Ag(111) in contact with NaF(001) by ML-r²SCAN+rVV10 with HSE06 band edges -> Schottky barrier to the conduction band 4.25 eV
Ni₄B₃/InAlAs₂(110) by ML-r²SCAN with HSE06 band edges (remark: this method failed a lab check) -> Schottky barrier to the conduction band 0.43 eV
Nb2Co3C3 in C2/m, (113) surface by ML-r²SCAN -> workfunction 4.24 eV
Ca5(PO4)3F in P63/m, (0001) surface, from the bulk band edges by ML-r²SCAN -> ionisation energy 6.51 eV
film of cubic ScPd₃(110) on rhombohedral RbErS₂(10-14) by ML-r²SCAN+rVV10 with HSE06 band edges (remark: this method failed a lab check; 4f levels left out) -> Schottky barrier to the conduction band 0.99 eV
Cr(110) on MoSi2(110) (molybdenum disilicide structure) by ML-r²SCAN+rVV10 (remark: this method failed a lab check) -> reversible work per unit area to separate the interface into two free surfaces 4.38 J m-2
orthorhombic LaBO₃(101)/cubic KBr(100) by ML-r²SCAN+rVV10 with HSE06 band edges -> VBO (LaBO₃ − KBr) -0.22 eV
trigonal Ge₃N₄(10-10) on cubic Mg₂Ge(111) by ML-r²SCAN+rVV10 (remark: this method failed a lab check) -> work per unit area to separate the interface into two free surfaces 2.10 J m-2